Estimates for ideal, clean interfaces

P-3m1 La2O2S(0001) on R-3m Bi2Se3(0001) | surrogate r2SCAN+rVV10 | work of interfacial separation: 0.4 J/m2